Neural-network predictions for real and hypothetical materials

ML-r²SCAN+U and HSE06 gives NiTi4(AsO4)6 [#4] a low-frequency dielectric constant of 12.